Estimated by a model fitted to DFT

Calculations on the P-6m2 TaN (11-20)/R-3c NaNO3 (0001) interface with surrogate r²SCAN+rVV10 (remark: this method failed a lab check: work of separation) yield a work of separation of 3.41 J/m².